# Predictions of a model fitted to DFT for possibly hypothetical materials (not simulated directly)

largely disordered LuNb on amorphous HfO2 by ML-r2SCAN (remark: a learned potential made the glass; this method failed a lab check) → effective work function of the metal on the dielectric 3.4 eV